Neural-network predictions for real and hypothetical materials.

[ML-r2SCAN+rVV10 with HSE06 band edges] fcc Co(100) on cubic CdS(100) (remark: this method failed a lab check): Schottky barrier Φn = 0.77 eV
[ML-r2SCAN meta-GGA] melt-quenched amorphous Ti0.63Bi0.26Zr0.11O1.87 (remark: a learned potential made the glass): zero-frequency dielectric constant = 30.9
[ML-r2SCAN+U] Fe3Yb2O7 (space group P63/mmc), neutral oxygen vacancy (V_O), O-rich limit: E_form = 3.30 eV
[ML-r2SCAN+rVV10] cubic LiCl(100) on an orthorhombic Si2N2O(010) substrate (remark: this method failed a lab check): separation work = 1.11 J m-2
[ML-r2SCAN+rVV10] monolayer GeSe on a Bi(0001) electrode: work of adhesion W_adh for rigid separation = 0.40 J m-2
[ML-r2SCAN+rVV10] melt-quenched amorphous Ga0.04Ge0.14Se0.82 (remark: a learned potential made the glass): formation energy per atom (E_form) = -0.09 eV/atom
[ML-r2SCAN meta-GGA] ordered MgGe0.5Si0.5P2 (space group P21) (remark: without LO-TO splitting): top zone-centre optical mode = 466 1/cm
[an ML model of a dielectric-dependent hybrid with spin–orbit coupling] PbSnO3/KTaO3 heterojunction (substrate: GdScO3(001)) (remark: this method failed a lab check): conduction band offset (second layer relative to the first layer) = -0.02 eV
[ML-r2SCAN with HSE06 band edges] ordered Mg0.8Cd0.2S (space group I-4m2), aluminum replacing magnesium (Al_Mg), growth conditions giving the lowest defect formation energy (remark: further charges may be stable): formation energy (EF = Eg/2) = -0.50 eV
[ML-r2SCAN+rVV10 with HSE06 band edges] Pm-3m YAg(110) on I-42d ZnSiAs2(101) (remark: this method failed a lab check): Schottky barrier Φn = 0.87 eV
[ML-r2SCAN+rVV10] Bi(0001) coating on NbSi2(11−21) (remark: this method failed a lab check): ideal work of separation (W_sep) = 1.00 J m-2
[ML-r2SCAN with HSE06 band edges] β-tin tetraborate, beryllium replacing boron (Be_B), growth conditions giving the lowest defect formation energy (remark: further charges may be stable): formation energy (EF = Eg/2) = -0.32 eV
[ML-DD-RSH-CAM] AgGa3P2Se2 (space group P-4m2), W on P's site (remark: further charges may be stable): acceptor ionization energy (0/-) = 1.17 eV
[ML-r2SCAN meta-GGA] Cd2TeCl3 (space group P21/c): predicted band-gap energy = 2.43 eV
[an ML model of the study of adsorption in HSE06 (starting from r2SCAN's structures)] ULiKSe3 (space group Cmcm), (010) facet: HSE06 adsorption energy of H = 0.90 eV
[ML-r2SCAN meta-GGA] YCa4O5 (space group I4/mmm), (116) facet: electron work function = 2.99 eV
[ML-r2SCAN+D3] melt-quenched amorphous Ge0.38As0.23S0.39 (remark: a learned potential made the glass): formation energy per atom (ΔEf) = -0.09 eV/atom
[ML-r2SCAN meta-GGA] K4Ca3Bi3Sb2 (space group Pm), (012) surface: surface energy per unit area = 0.37 J m-2
[an ML model of the study of adsorption in HSE06+D4 (starting from r2SCAN's structures)] CuPt5Mg4 (space group P4/mmm), (100) facet: E_ads of OH (HSE06+D4) = -0.98 eV
[ML-r2SCAN meta-GGA] NiCu3Ta4(BO3)8 (space group P4mm): predicted band-gap energy = 0.09 eV
[ML-r2SCAN meta-GGA] Ga4Ag5Au (space group C2/m): plasma frequency = 6.10 eV
[ML-r2SCAN+rVV10] Ga2HgTe2S2 (space group P1), for T = 300 K: isotopically pure lattice thermal conductivity = 1.63 W/(m K)
[ML-r2SCAN meta-GGA] ordered Zr0.75Ti0.25Mn2 (space group P1): predicted band-gap energy = 0.00 eV
[ML-r2SCAN+rVV10] InBaKTe2 (space group R3m): effective mass (holes) = 1.10 m₀